About these data: all values are estimated by a machine-learned model of the named method and are neither calculated nor measured. Some random noise has been added.

In the ML-r2SCAN meta-GGA description of a single Ti interstitial at the boundary between SiGe3(001) and a film of amorphous Ta0.8Zr0.2O2.4 (remark: an idealized interface; a learned potential made the glass), the segregation energy (dopant energy at the best interface site minus that inside the semiconductor) is -2.66 eV.
In the case of substitutional Si placed at the Zr5Ge3 (Mn5Si3 type)-on-Ge(111) interface (remark: an idealized interface), the best-site segregation energy from ML-r2SCAN meta-GGA is 0.25 eV.
The ML-r2SCAN meta-GGA functional places the bulk-to-interface segregation energy for a single Pd interstitial at an interface site in the Zr3Au/Si(110) stack (remark: an idealized interface) at about -1.80 eV.
ML-r2SCAN meta-GGA dopant segregation energy (best interface site relative to the semiconductor interior, negative if the interface is preferred) for interstitial vanadium at the junction of Er and SiGe(100) (remark: an idealized interface): -1.6 eV.
